Estimates, from a fitted model

# ML-estimated E_g [eV]
RbLa2CuS4 (rubidium lanthanum copper sulfide) = 2.2
IrSb1.6Cd0.4 = 0.31
Tl2Zn3Se4 (thallium zinc selenide) = 2.0
As7O5F11 = 5.1
Fe2CuF6 (iron copper fluoride) = 2.3
ZnSe0.9O0.1 = 2.4
Se4TaTl3 = 1.8
CdI0.05Br1.95 = 4.5
AlP2I9 = 2.3
K3Nb3Si2S13 = 1.9
Sb2Ge0.16Te1.84Se = 0.47
KMnGaTe3 (potassium manganese gallium telluride) = 1.4
potassium thioantimonite = 2.8
Pb0.95Cd0.05I2 (lead cadmium iodide) = 2.5
SrNiSO = 1.0
Sr5Al6CdSi2S19 = 4.1
Ba4Si3S9Br2 = 3.7
MgSi0.75Mn0.25O3 = 2.9
BaCdGeSe4 = 2.6
Fe0.83Ca0.17O (iron calcium oxide) = 1.3
CeEuS3 (cerium europium sulfide) = 1.3
Te3Ag6Mo5O27 = 2.7
Al0.23Ga0.77CuTe2 (aluminum gallium copper telluride) = 1.4
NaMnAlSe3 = 2.7
Co3Hg2P3Se11 = 1.4
FeBr1.9F0.1 = 4.1
Mg0.4OZn0.6 = 4.2
Ga3.3In0.7AlSb5 = 0.8
SrAg2GeSe4 = 1.4
Na1.2Li2.8TeO5 = 4.2
In0.083Ga0.917Sb0.97As0.03 = 0.63
Zn0.87Cd0.13Sb (zinc cadmium antimonide) = 0.56